About these data: all values are estimated by a machine-learned model of the named method and are neither calculated nor measured. Some random noise has been added.

Going by ML-predicted r2SCAN, the relaxed work of separation (impurity left on the energetically preferred surface) for CuPd(110) on Sr-ended cubic perovskite-type SrVO3(001) with 2.7e14 N atoms per square centimetre where the two meet (remark: not checked against measurements) should be 1.2 J/m2.
For Sb(0001) bonded to RuB2(110) (ruthenium diboride structure) with an amount of S equivalent to 0.62 ML in between (remark: this method has passed no lab check, and failed one on pairs that react), ML-predicted r2SCAN+rVV10 gives the impurity-modified work of separation as 0.3 J/m².
The ML-predicted r2SCAN data give the work of separation for Ag(111) in contact with ε-TaN-type TaN(10-11) across an interface containing Mn impurities at 6.6e14 cm⁻² (remark: not checked against measurements) as about 1.9 J/m².
Density functional theory with ML-predicted r2SCAN+rVV10 puts the work of separation after relaxation for the Au(001)/IrO2(100) (rutile structure) boundary decorated with N at 5.9 atoms per nm² (remark: this method has passed no lab check, and failed one on pairs that react) at about 0.4 J/m².
Within ML-predicted r2SCAN, the work of separation (relaxed, with the impurity staying on whichever surface gives the lower energy) for the Ag(001)-on-Fe2P-type Pd2Si(11-21) interface carrying C at a dose of 2.8e14 cm^-2 (remark: not checked against measurements) comes to 1.5 J/m2.
If you need the film-substrate work of separation (including relaxation, with the impurity remaining on the surface where it is more stable) for the TiN(001)/ζ-Fe2N-type V2C(110) interface with C at an areal density of 4.6 nm^-2 (remark: this method has passed no lab check, and failed one on pairs that react), ML-predicted r2SCAN+rVV10 gives 2.6 J/m2.
Note on an overlayer of Ir(001) on Al2O3(100) (β-gallia structure) with 10.7 atoms of B per square nanometre at the buried interface (remark: not checked against measurements): relaxed interfacial work of separation with ML-predicted r2SCAN is 0.4 J/m2.
The ML-predicted r2SCAN+rVV10 data give the interfacial work of separation (both surfaces relaxed, impurity retained by the one that binds it more strongly) for X2 oxyorthosilicate-type Y2SiO5(001) covered first with Mg at an areal density of 13.5 nm^-2 and then with Co(0001) (remark: this method failed a lab check: a work of adhesion's change between two substrates) as 1.0 J/m².
For the relaxed interfacial work of separation for CuPd(110) on X1 oxyorthosilicate-type La2SiO5(-101) with 1.2e15 atoms/cm² of Si where the two meet (remark: not checked against measurements), the ML-predicted r2SCAN value is 0.3 J/m2.
In this work, the relaxed separation work (lower of the values for leaving the impurity on the film or on the substrate) for the Bi(0001)/ZrO2(001) (baddeleyite structure) boundary decorated with H at 9.3 atoms per nm² (remark: not checked against measurements) at the ML-predicted r2SCAN level is 0.2 J/m².
Result for the Sb(0001)/NiGe(011) (MnP structure) junction incorporating 3.5 atoms/nm² of F (remark: this method has passed no lab check, and failed one on pairs that react), ML-predicted r2SCAN+rVV10 level, interfacial work of separation (both surfaces relaxed, impurity retained by the one that binds it more strongly): 0.56 J/m².
We consider the Ni(111)/HfO2(001) (baddeleyite structure) stack with 1.3e15 atoms/cm² of S between the layers (remark: this method failed a lab check: a work of adhesion's change between two substrates), for which the ML-predicted r2SCAN+rVV10 relaxed work of separation (cost per unit area of detaching the film, with the impurity on the more favourable face) is 0.4 J/m2.
